{"compound": "(11-2) Ni3OF5 surface", "space_group": "P1", "system": "from the bulk band edges", "method": "ML-HSE06 hybrid DFT", "VBM depth below vacuum [eV]": 7.87}
{"compound": "CoRh on top of a-ZrO2, interfacial oxygen 2 nm⁻²", "method": "ML-r2SCAN meta-GGA", "remark": "a learned potential made the glass; this method failed a lab check", "gate electrode EWF [eV]": 4.88}
{"compound": "(211) SrPd4Au2 surface", "space_group": "P4_2/mnm", "method": "ML-RPBE", "energy of hydrogen adsorption with the revised Perdew–Burke–Ernzerhof (RPBE) functional [eV]": -0.46}
{"compound": "P21/c Sr2B2O5(100) on P63mc BeO(0001)A", "method": "ML-r2SCAN+rVV10 with HSE06 band edges", "VBO (Sr2B2O5 relative to BeO) [eV]": 0.88}
{"compound": "non-crystalline silicon magnesium oxynitride (Mg/(Si+Mg) = 0.27, N/(N+O) = 0.11)", "method": "ML-r2SCAN meta-GGA", "remark": "a learned potential made the glass", "predicted bandgap with tail states [eV]": 3.81}
{"compound": "WSi2(110)/single-layer BiOCl", "method": "ML-r2SCAN+rVV10", "unrelaxed interfacial cleavage energy [J m⁻²]": 0.50}
{"compound": "(0001) NiZn2Ga6 surface", "space_group": "P-3m1", "method": "ML-BEEF-vdW, on RPBE's structures", "BEEF-vdW chlorine adsorption energy E_ads [eV]": -0.80}
{"compound": "(100) lanthanum orthovanadate surface", "space_group": "Pnma", "method": "ML-r2SCAN+rVV10", "VBM depth below vacuum [eV]": 6.58}
{"compound": "La4Ni2Au", "space_group": "Cc", "system": "nickel interstitial migration, path: the easiest", "method": "ML-r2SCAN on a learned potential's paths", "diffusion energy barrier [eV]": 0.53}
{"compound": "YRuSn2", "space_group": "Cmcm", "system": "neutral Y vacancy, Y-rich", "method": "ML-r2SCAN meta-GGA", "E_form [eV]": 3.03}
{"compound": "(10-14) Ba2LaTaO6 surface", "space_group": "R-3", "system": "from the bulk band edges", "method": "ML-r2SCAN meta-GGA", "VBM depth below vacuum [eV]": 5.67}
{"compound": "(010) K6Mg3S4O2 surface", "space_group": "Pc", "system": "from the bulk band edges", "method": "ML-r2SCAN+rVV10", "VBM depth below vacuum [eV]": 3.52}
{"compound": "Cd2Ni4S3", "space_group": "I4mm", "method": "ML-r2SCAN+rVV10", "plasma energy ħω_p [eV]": 2.39}
{"compound": "Pb(111) deposited on O-ended PdCoO2(0001)", "method": "ML-r2SCAN+rVV10", "remark": "this method failed a lab check", "reversible work per unit area to separate the interface into two free surfaces [J m⁻²]": 2.10}
{"compound": "PbSe(100)/Pb3O4(100) junction", "method": "ML-r2SCAN+rVV10", "remark": "this method failed a lab check", "work per unit area to separate the interface into two free surfaces [J m⁻²]": 0.52}
{"compound": "non-crystalline silicon aluminum oxynitride (Al/(Si+Al) = 0.49, N/(N+O) = 0.17)", "method": "an ML model of a learned potential", "specific mass [g/cm³]": 2.66}